Ag1 P1 Zn1 [#189], (Ag_Zn + Zn_Ag) defect complex, charge: 0
functional: ML-r²SCAN
energy to exchange two nearby atoms: 0.41 eV

Fe1 H1 Se2 [#4]
functional: ML-r²SCAN
electronic permittivity: 9.8